A fitted model's guesses for real and hypothetical materials (not simulated directly).

ML-r2SCAN+rVV10 gives the TiS2/1L-ZrSe2 junction a work per unit area to rigidly separate the interface of 0.24 J/m^2.
ML-r2SCAN+rVV10 gives the TiS2/1L-WSi2N4 junction a work per unit area to rigidly separate the interface of 0.30 J/m^2.
ML-r2SCAN+rVV10 predicts that monolayer PtSe2 on Ti(10-11) has a work per unit area to rigidly separate the interface of 5.02 J/m^2.
ML-r2SCAN+rVV10 gives the Ru(10-11)/1L-HfSe2 junction a work per unit area to rigidly separate the interface of 1.45 J/m^2.
ML-r2SCAN+rVV10 predicts that the NiTe2/1L-BiOCl junction has a work per unit area to rigidly separate the interface of 0.23 J/m^2.
ML-r2SCAN+rVV10 predicts that monolayer TiS3 on Al(100) has a work per unit area to rigidly separate the interface of 2.41 J/m^2.
ML-r2SCAN+rVV10 predicts that the Fe(100)/1L-InSe junction has a work per unit area to rigidly separate the interface of 3.26 J/m^2.
ML-r2SCAN+rVV10 predicts that the W(111)/1L-GaTe junction has a work per unit area to rigidly separate the interface of 3.29 J/m^2.